Surrogate-model predictions

We ran ML-r2SCAN+rVV10 on a Sn(101) (I4₁/amd)/AgGaTe₂(110) (I4̄2d) junction (remark: this method failed a lab check: work of separation) and found that its separation work is 0.6 J/m². When a TiB₂(0001) (P6/mmm)/Rb₂O(111) (Fm3̄m) junction is calculated with ML-r2SCAN+rVV10 (remark: this method failed a lab check: work of separation), the separation work is 0.77 J/m². We ran ML-r2SCAN+rVV10 on Im-3m W(100) on F-43m AlP(110) (remark: this method failed a lab check: work of separation) and found that its separation work is 3.53 J/m². We ran ML-r2SCAN+rVV10 on an YSi₂(001) (I4₁/amd)/AgLaOS(001) (P4/nmm) junction (remark: this method failed a lab check: work of separation) and found that its separation work is 1.98 J/m².